Learned estimates of DFT results (not first-principles results).

Q: What does ML-r2SCAN with HSE06's shift give for a-(Al₂O₃)₀.₄₄₁(B₂O₃)₀.₃₂₄(SiO₂)₀.₁₉₈(La₂O₃)₀.₀₃₆ (remark: a learned potential made the glass; this method failed a lab check)?
A: The estimated Tauc gap is 6.75 eV.

Task: estimate the ML-r2SCAN with HSE06's shift result for amorphous As32Sb19Te49 (remark: a learned potential made the glass; this method failed a lab check).
Answer: estimated Tauc gap 0.64 eV

Task: estimate the ML-r2SCAN with HSE06's shift result for a-(Ga₂O₃)₀.₃₄₂(SnO₂)₀.₅₂₃(ZrO₂)₀.₁₃₄ (remark: a learned potential made the glass; this method failed a lab check).
Answer: estimated Tauc gap 3.03 eV

Q: What does ML-r2SCAN with HSE06's shift give for a-(TeO₂)₀.₈₁(SiO₂)₀.₁₉ (remark: a learned potential made the glass; this method failed a lab check)?
A: The estimated Tauc gap is 3.64 eV.

Q: What does ML-r2SCAN with HSE06's shift give for a-(HfO₂)₀.₅₁₁(ZrO₂)₀.₃₅₂(B₂O₃)₀.₀₉₁(Al₂O₃)₀.₀₄₅ (remark: a learned potential made the glass; this method failed a lab check)?
A: The estimated Tauc gap is 5.34 eV.

Task: estimate the ML-r2SCAN with HSE06's shift result for a-(Sc₂O₃)₀.₅₃(Ta₂O₅)₀.₂₀₉(GeO₂)₀.₂₆₁ (remark: a learned potential made the glass; this method failed a lab check).
Answer: estimated Tauc gap 5.12 eV

Q: What does ML-r2SCAN with HSE06's shift give for amorphous Mg33Pb28S24Bi15 oxide (remark: a learned potential made the glass; this method failed a lab check)?
A: The estimated Tauc gap is 3.97 eV.

Q: What does ML-r2SCAN with HSE06's shift give for amorphous Hf50Si30Nb11Na9 oxide (remark: a learned potential made the glass; this method failed a lab check)?
A: The estimated Tauc gap is 4.65 eV.